# A fitted model's guesses for possibly hypothetical materials (not calculations)

Formula; Space group; Method; Result
tetragonal AgAlBe2Se4; I-42m, No. 121; ML-r2SCAN+rVV10; m*_DOS,h 2.06 mₑ
6H-Ba3HoO9Ru2; -; ML-r2SCAN and HSE06; frequency of the strongest IR mode 614 cm⁻¹
ScFe2Ga2; P4/mbm; ML-r2SCAN; ωp,min 2.42 eV
tetragonal BeEu4O5; I4/m, No. 87; ML-r2SCAN; magnetic moment per atom 2.324 μB/atom